Values estimated by a neural network (not first-principles results).

We ran ML-DFT-r2SCAN on Ba2YbMgH3PtAu (space group Pm-3m) and found that its intrinsic resistivity at 300 K is 28.1 μΩ cm. We ran ML-PBEsol with spin–orbit coupling on GaAlSn (space group P21/m) and found that its intrinsic resistivity at 300 K is 11.6 μΩ cm. We ran ML-DFT-r2SCAN on Hf2ZrC2 (space group C2/m) and found that its intrinsic resistivity at 300 K is 20.6 μΩ cm. We ran ML-DFT-r2SCAN on HfCoSn2 (space group Cmcm) and found that its intrinsic resistivity at 300 K is 49 μΩ cm. We ran ML-DFT-r2SCAN on La6Y18PN3 (space group P4mm) and found that its intrinsic resistivity at 300 K is 142 μΩ cm. When Hf13AlCN12 (space group P6_3/mmc) is calculated with ML-DFT-r2SCAN, the intrinsic resistivity at 300 K is 47 μΩ cm. When Sc2GeSb (space group Cmcm) is calculated with ML-DFT-r2SCAN, the intrinsic resistivity at 300 K is 36.4 μΩ cm. When Sr3Hf4N7 (space group R3) is calculated with ML-DFT-r2SCAN, the intrinsic resistivity at 300 K is 56 μΩ cm. When Al2Ga3Cu3Ni7Pt21 (space group Fmmm) is calculated with ML-DFT-PBEsol, the intrinsic resistivity at 300 K is 18.4 μΩ cm. We ran ML-DFT-PBEsol on YNi2Si2 (space group I4/mmm) and found that its intrinsic resistivity at 300 K is 14.7 μΩ cm. When NbNiN2 (space group Pnma) is calculated with ML-DFT-r2SCAN, the intrinsic resistivity at 300 K is 69 μΩ cm. When Fe3Rh3Pt2 (space group R-3m) is calculated with ML-DFT-r2SCAN, the intrinsic resistivity at 300 K is 15.4 μΩ cm. When SiBMo2C2N2 (space group R3m) is calculated with ML-DFT-r2SCAN, the intrinsic resistivity at 300 K is 23.2 μΩ cm. We ran ML-DFT-PBEsol on La2HfSc3N4 (space group Pm-3m) and found that its intrinsic resistivity at 300 K is 36.2 μΩ cm. When LiRh2Bi (space group Fm-3m) is calculated with ML-DFT-PBEsol, the intrinsic resistivity at 300 K is 15.8 μΩ cm. When Sc6Sn2Pd3Rh6 (space group R-3m) is calculated with ML-DFT-r2SCAN, the intrinsic resistivity at 300 K is 29.2 μΩ cm.